Machine-learning estimates for materials that may not exist (not first-principles results):

ML-r2SCAN meta-GGA run on MgHgN [P4/nmm, tetragonal] finished: average volume per atom = 16 Å³ per atom